Estimated by a model fitted to DFT

surrogate HSE06 run on cubic Sc2O3, first-neighbour pair formed by a single Ge atom replacing Sc and interstitial Ni finished: binding energy (positive if they attract) (Fermi level at the conduction band's bottom) = 1.17 eV
surrogate HSE06 run on 4H-SiC, Sc_Si-N_i complex finished: Fermi-level-dependent binding energy at the valence band's top = 1.35 eV